Values estimated by a neural network for possibly hypothetical materials (not simulated directly).

According to ML-DFT-r2SCAN, the Li2Ag7Ga3(101) surface (No. 139) has a r²SCAN adsorption energy of O of -0.19 eV.
According to ML-DFT-HSE06, As2TeS2 (No. 34) has an estimated VBM–CBM gap of 1.61 eV.
At the ML-r2SCAN+rVV10 level, rhombohedral Ba2BiSbO6 (0001) with an orthorhombic Pd2B (110) overlayer (remark: this method failed a lab check) shows an ideal work of separation (W_sep) of 1.27 J/m2.
At the ML-DFT-r2SCAN level, amorphous Al44La36Si20 oxide (remark: a learned potential made the glass) shows an estimated band gap including tail states of 4.30 eV.